These calculated values have been blurred a little, so none is exact

When the P-H pair (P(Si)–H(i)) in 4H-carborundum (space group P6_3mc, No. 186) is calculated with approximate hybrid DFT (HSE06), the transition level below conduction band (+2/0) is 2.36 eV. We ran approximate hybrid DFT (HSE06) on a vacant W site (Va(W)) in 2H-tungsten(IV) selenide (remark: at or just beyond a band edge in HSE06) and found that its transition level below conduction band (+1/0) is 1.46 eV.